Formula  Symmetry  System  Theory  Result
Ba₃₆Sr₃Ag₁₈GeW₂  C2/m  -  ML-DFT-r2SCAN  ⟨ε_2^inter⟩ (800–2500 nm) 27.8
WBi₂Ba₃O₉  P6₃mc  at a temperature of 300 K  ML-r2SCAN+U  thermal diffusivity due to phonons 0.51 mm²/s